These calculated values have been blurred a little, so none is exact.

In approximate r²SCAN+rVV10 with HSE06 band edges, the p-type SBH associated with W5Si3(100) on top of BaHI(001) (remark: this method failed a lab check: a barrier's change between two metals on one substrate) is about 2.11 eV.
Method: approximate r²SCAN+rVV10 with HSE06 band edges; property: p-type SBH; structure: Fm-3m Cu(100) on Pnnm FeP2(101) (remark: this method failed a lab check: a barrier's change between two metals on one substrate); value: about 0.53 eV.
For the W(110)–1L-SnO interface (remark: the sheet didn't stay whole; this method failed a lab check: a barrier's change between two contacts, against spectra), we find the approximate r²SCAN+rVV10 with HSE06 band edges p-type SBH to be about 2.8 eV.
According to approximate r²SCAN with HSE06 band edges, the p-type SBH for GaN(0001) with a Eu overlayer (remark: this method failed its lab check) equals about 2.05 eV.
For In(101) on top of ScPO4(100) (remark: this method failed a lab check: a barrier's change between two metals on one substrate), approximate r²SCAN+rVV10 with HSE06 band edges gives the p-type SBH as 5.42 eV.
The predicted p-type SBH for Ge(001) with a RhTe overlayer (remark: this method failed its lab check), using approximate r²SCAN with HSE06 band edges, is 0.07 eV.
What does approximate r²SCAN with HSE06 band edges give for the p-type SBH of 6H-SiC(0001) with an Ag overlayer (remark: this method failed its lab check)? about 1.55 eV.
The approximate r²SCAN+rVV10 with HSE06 band edges value of the p-type SBH for P63/mmc Pr(0001) on Fm-3m CeO2(111) (remark: this method failed a lab check: a barrier's change between two metals on one substrate; 4f levels left out) is 2.7 eV.
At the approximate r²SCAN with hybrid band edges level, the valence-band edge of 4H-SiC above that of Ga0.9Y0.1O1.5 for a-Ga0.9Y0.1O1.5 on 4H-SiC (remark: a learned potential made the glass) is 2.63 eV.
In this work, the p-type SBH for GaSb(001) with a ZrC overlayer (remark: this method failed a lab check: a barrier's change between two contacts on one III–V crystal; this method failed a lab check: a barrier's change between two nitrides or other such compounds on Si or Ge) at the approximate r²SCAN with HSE06 band edges level is 0.1 eV.
